Estimates for ideal, clean interfaces

{"compound": "polonium(100) deposited on SrMg(110)", "method": "estimated r²SCAN+rVV10", "separation work [J m-2]": 1.46}
{"compound": "monoclinic molybdenum dioxide (10-1) deposited on iridium trifluoride (01-12)", "method": "estimated r²SCAN+rVV10", "remark": "this method failed a lab check: work of separation", "separation work [J m-2]": 1.96}
{"compound": "AuSn4(001) deposited on dicobalt silicide (100)", "method": "estimated r²SCAN+rVV10", "separation work [J m-2]": 3.08}
{"compound": "Fm-3m LaTe(100) on I41/amd Zr9S2(001)", "method": "estimated r²SCAN+rVV10", "separation work [J m-2]": 1.58}
{"compound": "niobium tetratelluride (110) deposited on cadmium fluoride (110)", "method": "estimated r²SCAN+rVV10", "remark": "this method failed a lab check: work of separation", "separation work [J m-2]": 0.45}
{"compound": "ruthenium diboride (110) deposited on AlB2-type yttrium disilicide (10-10)", "method": "estimated r²SCAN+rVV10", "separation work [J m-2]": 2.4}
{"compound": "SrPd2(100) deposited on Y3Ge5(011)", "method": "estimated r²SCAN+rVV10", "separation work [J m-2]": 2.57}
{"compound": "Pd3Sn(111) deposited on cesium oxide (0001)", "method": "estimated r²SCAN+rVV10", "remark": "this method failed a lab check: work of separation", "separation work [J m-2]": 0.66}